largely disordered Ti₃Tl electrode on amorphous Al₂O₃, with 4.5 interfacial O atoms per nm²
functional: ML-DFT-r2SCAN
remark: a learned potential made the glass; this method failed a lab check
gate electrode EWF: 3.8 eV

TcCd electrode on amorphous HfO₂
functional: ML-DFT-r2SCAN
remark: a learned potential made the glass; this method failed a lab check
gate electrode EWF: 3.8 eV